Estimated by a model fitted to DFT

Crystal; Theory; Remark; Work of separation W_sep [J/m2]
Pt (100) grown on K2PtCl6 (111); ML-predicted r2SCAN+rVV10; this method failed a lab check: work of separation; 0.88
hexagonal NbN (10-10) grown on tetragonal HfO2 (001); ML-predicted r2SCAN+rVV10; this method failed a lab check: work of separation; 0.8